Predictions of a model fitted to DFT for real and hypothetical materials (not first-principles results).

Within ML-r2SCAN+rVV10, a-Ga35As31Se34 (remark: a learned potential made the glass) is found to have a tensile modulus of 43 GPa.

Within ML-r2SCAN+rVV10, non-crystalline 62.7SiO₂·29.2GeO₂·8.1Al₂O₃ (remark: a learned potential made the glass) is found to have a tensile modulus of 63 GPa.

Within ML-DFT-r2SCAN, W51Ta49 amorphous alloy (remark: a learned potential made the glass; the modulus is about 15% above a fully relaxed glass's) is found to have a tensile modulus of 181 GPa.

Within ML-r2SCAN+rVV10, amorphous Ta45Al42Co13 oxide (remark: a learned potential made the glass) is found to have a tensile modulus of 112 GPa.

W81Si4B15 amorphous alloy was studied in ML-DFT-r2SCAN (remark: a learned potential made the glass; the modulus is about 15% above a fully relaxed glass's), where its tensile modulus equals 248 GPa.

a-W17Te21S62 was studied in ML-r2SCAN+rVV10 (remark: a learned potential made the glass), where its tensile modulus equals 21 GPa.

Within ML-r2SCAN+rVV10, amorphous Sb17Ge27Se35Te21 (remark: a learned potential made the glass) is found to have a tensile modulus of 23 GPa.

a-(SiO2)0.511(ZrO2)0.426(P2O5)0.064 was studied in ML-r2SCAN+rVV10 (remark: a learned potential made the glass), where its tensile modulus equals 75 GPa.

Within ML-r2SCAN+rVV10, a-(ZrO2)0.677(SiO2)0.265(La2O3)0.058 (remark: a learned potential made the glass) is found to have a tensile modulus of 110 GPa.

amorphous Al63Sn24As13 oxide was studied in ML-r2SCAN+rVV10 (remark: a learned potential made the glass), where its tensile modulus equals 143 GPa.

Within ML-r2SCAN+rVV10, amorphous Si73Co19Zr8 oxide (remark: a learned potential made the glass) is found to have a tensile modulus of 65 GPa.

Within ML-r2SCAN+rVV10, a-In0.46Al0.29B0.25O1.186N0.209 (remark: a learned potential made the glass) is found to have a tensile modulus of 105 GPa.